Calculated results with some random noise added

Na on interstitial sites in charge state +1 in SiC (P63mc) (4H) was studied in approximate r2SCAN, where its migration barrier (within the (0 0 1) plane) equals 2.95 eV.

The nearest-neighbour pair of Ca substituting for Hf and one C atom in place of a host O atom in monoclinic HfO2 was studied in approximate HSE06, where its complex binding energy with E_F at mid-gap equals 2.51 eV.